Learned estimates of DFT results for real and hypothetical materials

Compound, Space group, Functional, Estimated band gap with SOC [eV]
LiAgGe2F6, I213, ML-DFT-r2SCAN, 4.2
MgNbZn3Cu5Au2, P63mc, ML-DFT-r2SCAN, 0.0
Cs3AsO4, P63, ML-GW (G₀W₀@r2SCAN), 6.5
Cs2ZrSe3, P21/c, ML-DFT-HSE06, 2.1
MgGa2SiP4, I-42m, ML-DFT-HSE06, 2.1
AgTaOsSi, F-43m, ML-DFT-HSE06, 0.9
Tl3La2BiS6, C2/m, ML-DFT-HSE06, 1.5
Hf7CdSn8Pd8, R-3m, ML-DFT-r2SCAN, 0.0
Cs8K4CdAs3P3, P-1, ML-DFT-HSE06, 1.0
CaHf2Cu4Ge4, Immm, ML-DFT-r2SCAN, 0.0
Ga24H48F2O2, P-1, ML-DFT-HSE06, 3.7
Ba2EuFeO6, Fm-3m, ML-DFT-r2SCAN, 0.1